At the ML-r2SCAN with HSE06 band edges level, Pd3B on top of H-terminated diamond(110) (remark: this method failed a lab check) shows a Schottky barrier Φ_p of 0.46 eV.